Learned estimates of DFT results:

We ran ML-r2SCAN shifted to the HSE06 gap on Sr₂MgNpO₆ [P2₁/c] and found that its estimated absorption onset relative to the band gap is 0.780 eV.
When BaAuTl [P2₁3] is calculated with ML-r2SCAN meta-GGA, the real dielectric function ε1(633 nm) is -5.0.
We ran ML-r2SCAN meta-GGA on Gd₃Y₅O₁₂ [P1] and found that its stiffness coefficient c11 is 232 GPa.
When the InTaO₄ (010)–Pb (111) interface is calculated with ML-r2SCAN+rVV10 (remark: this method failed a lab check), the adhesion work (no more than twice the surface energy of the metal) is 0.66 J/m2.